Machine-learning estimates, not calculations

| Formula | Symmetry | Case | Functional | Result |
|---|---|---|---|---|
| α-quartz SiO2 | P3221 | extra, interstitial C atom beside Hf replacing a Si atom | estimated HSE06 | binding energy (positive if they attract) (Hf_Si(0) + C_i(-2) → Hf_Si–C_i(-2)) 1.37 eV |
| cuprite (Cu2O) | - | Si replacing a Cu atom paired with an O vacancy | estimated HSE06 | complex binding energy, Si_Cu(0) + v_O(0) → Si_Cu–v_O(0) 0.12 eV |